Mn2SrSb2 (space group P-3m1)
functional: ML-r²SCAN+rVV10 and HSE06
birefringence Δn: 0.041

Mg8Rh2Ni (space group Immm)
functional: ML-DFT-r2SCAN
optical dielectric constant (real part, 633 nm): -6.8